Q: What does ML-r2SCAN+rVV10 give for a (101)-oriented surface of ScKP2S6 (space group P2_1)?
A: The E_vac − E_VBM is 5.8 eV.

Task: estimate the ML-r2SCAN+rVV10 result for a (10-1)-oriented surface of Mo3MgSe4 (space group P-1).
Answer: E_vac − E_VBM 4.8 eV

Q: What does ML-r2SCAN+rVV10 give for a (100)-oriented surface of AlInO3 (space group C2/m)?
A: The E_vac − E_VBM is 6.9 eV.

Task: estimate the ML-r2SCAN+rVV10 result for a (112)-oriented surface of TaTiCsO5 (space group Pnma).
Answer: E_vac − E_VBM 6.2 eV